Output of a DFT surrogate (not calculations):

* Y6MnS8 (Fm-3m): ML-r²SCAN average sound speed v_avg 3.79 km s⁻¹
* K2Cu2ZrS4 (P21), Fe on Cu's site: ML-r²SCAN+rVV10, against HSE06's band edges deepest defect energy level (above the VBM or below the CBM, whichever is closer) 1.07 eV